Estimated by a model fitted to DFT

WN(0001)/FePt(100) was studied in ML-estimated r²SCAN+rVV10, where its work of separation equals 5.49 J/m².
BaPbO3(121)/CsCl(110) was studied in ML-estimated r²SCAN+rVV10, where its work of separation equals 0.52 J/m².